{"compound": "V3Pt on a 3C-SiC(100) substrate", "method": "ML-r2SCAN with HSE06 band edges", "remark": "this method failed a lab check", "n-type SBH [eV]": 0.4}
{"compound": "V2C on Ga2AsP(110)", "method": "ML-r2SCAN with HSE06 band edges", "remark": "this method failed a lab check", "n-type SBH [eV]": 0.9}
{"compound": "Ga on a SiGe(100) substrate", "method": "ML-r2SCAN with HSE06 band edges", "remark": "this method failed a lab check", "n-type SBH [eV]": 0.8}
{"compound": "PdGa5 on a GaP(110) substrate", "method": "ML-r2SCAN with HSE06 band edges", "remark": "this method failed a lab check", "n-type SBH [eV]": 1.4}